Surrogate-model predictions

compound	method	work of separation per unit area [J/m²]
zinc-blende ZnTe(111)A/rhombohedral Al$_2$O$_3$(0001) stack	ML-predicted r²SCAN+rVV10	0.51